ML estimates (not calculations).

We ran an ML model of a learned potential on glassy 73.4SiO2–26.6Ta2O5 (mol%) and found that its density ρ is 4.16 g/cm³.
We ran ML-r2SCAN+rVV10 on the (310) surface of Cu2CdSe2S [Cmc21] and found that its γ_surf is 0.51 J/m^2.
We ran ML-r2SCAN+rVV10 on glassy 37.9Al2O3–40TiO2–22.1ZrO2 (mol%) (remark: a learned potential made the glass) and found that its density ρ is 3.86 g/cm³.
We ran ML-HSE06 hybrid DFT on the (20-1) facet of Li4Y4S3N2Cl4 [#15] (from the bulk band edges) and found that its ionization potential is 5.83 eV.
When the (100) facet of Zr2Ge [#140] is calculated with ML-r2SCAN meta-GGA, the electron work function is 3.58 eV.
When GdSc3Se2O12 [P4cc] is calculated with ML-r2SCAN meta-GGA, the bulk modulus is 171 GPa.
When K in Ru at 400 K is calculated with ML-r2SCAN meta-GGA, the Gibbs free energy of grain boundary segregation is -1.78 eV.
We ran ML-r2SCAN meta-GGA on Zn-doped Pt at 450 K and found that its Gibbs free energy of grain boundary segregation is 0.00 eV.
When crystalline AgVN2/HfSiO4 is calculated with ML-r2SCAN meta-GGA (remark: a learned potential made the glass; this method failed a lab check), the effective work function is 4.50 eV.
When Cs2HfO3 [Pnma] is calculated with ML-r2SCAN+U, the estimated band gap is 4.14 eV.
We ran ML-r2SCAN+rVV10 on BiXeF9 [R3c] and found that its estimated band gap is 2.91 eV.
When the (114) facet of V5Ga3 [#140] is calculated with ML-DFT-LDA, the γ_surf is 2.48 J/m^2.